Machine-learning estimates, not calculations

ML-r2SCAN+rVV10 gives cubic palladium(100) on cubic HfIr3(100) an ideal work of separation (W_sep) of 5.9 J m-2.

ML-r2SCAN+rVV10 gives orthorhombic zinc orthostannate (100) [spinel (110)] on hexagonal sodium peroxide (10-10) an ideal work of separation (W_sep) of 1.7 J m-2.